Estimates for ideal, clean interfaces

TaBO4(100) deposited on SrMg2N2(0001) by surrogate r2SCAN+rVV10 => work of separation 1.57 J/m²
interface between Ta(110) and BaF2(111) by surrogate r2SCAN+rVV10 (remark: this method failed a lab check: a work of adhesion's change between two substrates) => work of separation 0.79 J/m²
Mo(110) deposited on SnO2(101) by surrogate r2SCAN+rVV10 (remark: this method failed a lab check: work of separation) => work of separation 3.74 J/m²
NbAs(101) deposited on ZrS2(0001) by surrogate r2SCAN+rVV10 (remark: this method failed a lab check: work of separation) => work of separation 0.55 J/m²
Fm-3m Ir(111) on R3m NiS(10-11) by surrogate r2SCAN+rVV10 => work of separation 2.68 J/m²
Pm-3m Pd3Sn(110) on C2/c Nb2O5(001) by surrogate r2SCAN+rVV10 (remark: this method failed a lab check: work of separation) => work of separation 0.92 J/m²
Ti(0001) on TiSi2(111) (C49 structure) by surrogate r2SCAN+rVV10 (remark: this method has passed no lab check, and failed one on pairs that react) => work of separation 4.35 J/m²
Ca(001) on B-ended MgB2(10−14) (aluminium diboride structure) by surrogate r2SCAN+rVV10 (remark: this method has passed no lab check, and failed one on pairs that react) => work of separation 1.92 J/m²
Pm-3n Nb3Au(100) on Fm-3m NaBr(100) by surrogate r2SCAN+rVV10 (remark: this method failed a lab check: work of separation) => work of separation 0.69 J/m²
Fd-3m YRh2(111) on Fm-3m SnTe(100) by surrogate r2SCAN+rVV10 (remark: this method failed a lab check: work of separation) => work of separation 2.71 J/m²
Ni3Sn4(001) deposited on TiTe2(0001) by surrogate r2SCAN+rVV10 => work of separation 0.79 J/m²
TaSi2(0001) deposited on SrCl2(111) by surrogate r2SCAN+rVV10 (remark: this method failed a lab check: work of separation) => work of separation 1.06 J/m²